Estimated by a model fitted to DFT

Formula; Method; Remark; W_sep [J/m^2]
P4/nmm LaOF(101) on I-42d ZnSnP2(110); estimated r2SCAN+rVV10; -; 0.61
Au(001)/CaSnO3(001); estimated r2SCAN+rVV10; this method failed a lab check: a work of adhesion's change between two substrates; 1.05
MgH2(100) (P4_2/mnm) covered by BeO2H2(001) (P2_12_12_1); estimated r2SCAN+rVV10; -; 1.09
YPtSb(110) (F-43m) covered by ThN(100) (Fm-3m); estimated r2SCAN+rVV10; this method failed a lab check: work of separation; 1.79
La4Ti3O12(10-14) (R-3) covered by SrMoO4(001) (I4_1/a); estimated r2SCAN+rVV10; -; 1.07
Pm-3n Mo3Ge(110) on I222 Ag2BaSnSe4(001); estimated r2SCAN+rVV10; this method failed a lab check: work of separation; 2.63
LiNbO2(0001) (P6_3/mmc) covered by TiB2(0001) (P6/mmm); estimated r2SCAN+rVV10; this method failed a lab check: work of separation; 1.76
Au(110) (Fm-3m) covered by ZrRu(110) (Pm-3m); estimated r2SCAN+rVV10; -; 3.37
Fd-3m Y2Ti2O7(100) on P63mc BeO(11-20); estimated r2SCAN+rVV10; -; 0.95
P4/mbm Nb3Si2(100) on Cmc21 Ag2GeS3(110); estimated r2SCAN+rVV10; this method failed a lab check: work of separation; 3.19
Cs2S3(110) (Cmc2_1) covered by Pt2Ge3(001) (Pnma); estimated r2SCAN+rVV10; this method failed a lab check: work of separation; 0.58
I4/mmm WSi2(001) on Fm-3m Ni(110); estimated r2SCAN+rVV10; -; 4.49
Immm K2PtS2(001) on Fm-3m LiI(110); estimated r2SCAN+rVV10; -; 0.25
Co(111) (Fm-3m) covered by Zr2InN(10-10) (P6_3/mmc); estimated r2SCAN+rVV10; -; 2.24
Sr3SiO(100) (Pnma) covered by AlF3(10-14) (R-3c); estimated r2SCAN+rVV10; -; 0.83
WSi2(110) (I4/mmm) covered by Pt3Te4(0001) (R-3m); estimated r2SCAN+rVV10; -; 1.33
TiRe(110) (Pm-3m) covered by NbSb2(20-1) (C2/m); estimated r2SCAN+rVV10; -; 3.25
Li2Te(111) (Fm-3m) covered by BaCu2S2(001) (Pnma); estimated r2SCAN+rVV10; -; 0.65
Al3Sc(111)/O-terminated PdCoO2(0001); estimated r2SCAN+rVV10; this method has passed no lab check, and failed one on pairs that react; 4.47
Te(10-10) (P3_121) covered by SiTe2(10-10) (P-3m1); estimated r2SCAN+rVV10; this method failed a lab check: work of separation; 0.21
Pm-3n W(110) on Pnma PdGe(111); estimated r2SCAN+rVV10; -; 3.85
InPO4(011) (Cmcm) covered by CoPt(001) (P4/mmm); estimated r2SCAN+rVV10; this method failed a lab check: work of separation; 1.75
Ti(0001)/C49-structured TiSi2(001); estimated r2SCAN+rVV10; this method has passed no lab check, and failed one on pairs that react; 4.1
HfSi(110) (Pnma) covered by ZrTe(10-11) (P-6m2); estimated r2SCAN+rVV10; -; 2.49
NbFeSb(110) (F-43m) covered by CuGaSe2(101) (I-42d); estimated r2SCAN+rVV10; -; 1.66
Ni3Sn4(20-1) (C2/m) covered by NiSb(10-10) (P6_3/mmc); estimated r2SCAN+rVV10; -; 1.65
InAs(110) (F-43m) covered by Ga2Se3(010) (Cc); estimated r2SCAN+rVV10; -; 0.62
Fm-3m VH2(110) on I41/amd Mo2N(101); estimated r2SCAN+rVV10; -; 4.01
Ir(111)/Li3PO4(110); estimated r2SCAN+rVV10; this method failed a lab check: a work of adhesion's change between two substrates; 0.71
Na2S(111) (Fm-3m) covered by YB2(11-20) (P6/mmm); estimated r2SCAN+rVV10; this method failed a lab check: work of separation; 0.87
LaOCl(001) (P4/nmm) covered by Co2FeAl(100) (Fm-3m); estimated r2SCAN+rVV10; this method failed a lab check: work of separation; 0.92
BaPbO3(001) (Imma) covered by W(110) (Im-3m); estimated r2SCAN+rVV10; this method failed a lab check: work of separation; 4.19